Approximate values from a learned model

## ScTiN2 (space group P6_3/mmc, #194), (10-13) facet
ML-DFT (PBEsol) results
surface energy: 2.18 J m-2

## FeInTiO4 (space group P4_1, #76)
ML-r2SCAN+U results
predicted energy gap: 1.19 eV